Crystal & Symmetry & Case & Method & Remark & Result \\
\hline
amorphous Si0.56La0.25Al0.19O1.78 & - & - & ML-r2SCAN meta-GGA & a learned potential made the glass & formation energy per atom -3.18 eV atom⁻¹ \\
P63/mmc Ti2AlC(0001)/Pm-3m Sr3BiN(110) stack & - & - & ML-r2SCAN+rVV10 & this method failed a lab check & work of interfacial separation 1.07 J m⁻² \\
Au5AlP & P4/mmm & - & ML-r2SCAN meta-GGA & - & compression modulus 134 GPa \\
Rb2CrInBH10 & P21 & - & ML-r2SCAN+rVV10 & - & shear modulus μ 7.4 GPa \\
SrLu3AlSiO9 & P21/c & (100) surface, from the bulk band edges & ML-r2SCAN meta-GGA & - & ionisation energy 5.65 eV \\
amorphous As29Ge31S4Se36 & - & - & ML-r2SCAN with HSE06's shift & a learned potential made the glass; this method failed a lab check & estimated Tauc gap energy ET 1.05 eV \\
BaPd2Fe2 & I4/mmm & - & ML-r2SCAN+rVV10 & - & compression modulus 75 GPa \\
amorphous Al0.51Y0.4Sc0.09OxNy (N/(N+O) = 0.05) & - & - & ML-HSE06 hybrid DFT & a learned potential made the glass & estimated band gap Eg including band-tail states 4.65 eV \\
Tl2Bi2(SeO3)3F2 & Cm & F migration by the vacancy mechanism, charge: -1, path: the easiest & ML-r2SCAN on a learned potential's paths & - & migration energy 0.52 eV \\
amorphous In77Si14Ge9 oxide & - & - & ML-r2SCAN+rVV10 & a learned potential made the glass & Young's modulus 99 GPa \\
amorphous Al0.58Zr0.31Sr0.11O1.6 & - & - & ML-r2SCAN+rVV10 & a learned potential made the glass & formation energy per atom -3.39 eV atom⁻¹ \\
Mn3Fe4V6O24 & P-1 & (010) face, from the bulk band edges & ML-HSE06 hybrid DFT & - & ionisation energy 7.03 eV \\
Pm-3m SrTiO3(110) with a P-3m1 ZrS2(0001) overlayer & - & - & ML-r2SCAN+rVV10 with HSE06 band edges & - & valence band lineup (ZrS2 measured from SrTiO3) 0.28 eV \\
ScTiPt2 & C2 & - & ML-r2SCAN, quasi-harmonic to first order & - & mean linear thermal expansion coefficient at room temperature from r2SCAN 9.6 ppm/°C \\
CoGa3 on top of AlGaN2(10-10) & - & - & ML-r2SCAN meta-GGA & - & specific interface energy γi 1.58 J m⁻² \\
Cu2ZnSnS4 & I-4 & Li on Zn's site & ML-r2SCAN with HSE06 band edges & further charges may be stable & (0/−) thermodynamic transition level above the valence band edge 0.04 eV \\
Mg3Au4In7 & C2/m & - & ML-r2SCAN meta-GGA & - & E_form -0.25 eV atom⁻¹ \\
CaIrSi2 & P4/mmm & - & ML-r2SCAN meta-GGA & - & estimated bandgap energy 0.00 eV \\
Cd2Sn2AsP3 & C2 & temperature: 300 & ML-r2SCAN meta-GGA & - & average lattice thermal conductivity κL at room temperature without isotope scattering (Boltzmann transport equation, r2SCAN) 13.3 W/(m K) \\
Sn & Fd-3m & dilute Ga impurity & ML-r2SCAN meta-GGA & - & heat of solution with respect to the pure elemental solute 0.20 eV \\
LaAl0.25Y0.75O3/Ba0.5Pb0.5HfO3 on BaSnO3(001) & - & - & an ML model of a dielectric-dependent hybrid+SOC & this method failed a lab check & valence band lineup (LaAl0.25Y0.75O3 measured from Ba0.5Pb0.5HfO3) -0.34 eV \\
Ge0.8125Si0.1875/Ge0.28125Si0.71875, coherently strained to (110)-oriented GaAs0.25P0.75 & - & - & ML-HSE06+SOC & this method failed a lab check & valence band lineup (Si0.1875Ge0.8125 measured from Si0.71875Ge0.28125) 0.55 eV \\
NaGdSe2 & R-3m & - & ML-HSE06 hybrid DFT & - & estimated bandgap energy 2.68 eV \\
ZnSnAsP & I212121 & La on Sn's site, in the growth that favours it most & ML-r2SCAN with HSE06 band edges & further charges may be stable & formation energy with the Fermi level at midgap 2.33 eV \\
LaBa9Mn4 & I4/mcm & (211) surface & ML-GGA-PBEsol & - & surface energy σ 0.41 J m⁻² \\
Zn3Zr2O7 & Cmc21 & - & ML-r2SCAN+rVV10 & - & estimated bandgap energy 3.62 eV \\
amorphous As56S37Te7 & - & - & ML-r2SCAN+D3 & a learned potential made the glass & formation energy per atom 0.03 eV atom⁻¹ \\
Ir(111) on SrMoO4(001) (scheelite structure) & - & - & ML-r2SCAN+rVV10 with HSE06 band edges & - & n-type Schottky barrier height 1.37 eV \\
Ga0.5Al0.5Sb/Al0.625Ga0.375As0.0625Sb0.9375, coherently strained to (001)-oriented GaSb & - & - & ML-HSE06+SOC & this method failed a lab check & conduction band lineup (Al0.625Ga0.375As0.0625Sb0.9375 measured from Al0.5Ga0.5Sb) 0.05 eV \\
RuSr/amorphous ZrO2 stack & - & - & ML-r2SCAN meta-GGA & a learned potential made the glass & work of separation W_sep without relaxation 2.55 J m⁻² \\
Hf5Ru4Cu & P4/mmm & - & ML-r2SCAN meta-GGA & - & ωp 3.60 eV \\
Pnma PbBr2(101)/F-43m CdSe(110) stack & - & - & ML-r2SCAN+rVV10 & this method failed a lab check & work of interfacial separation 0.39 J m⁻² \\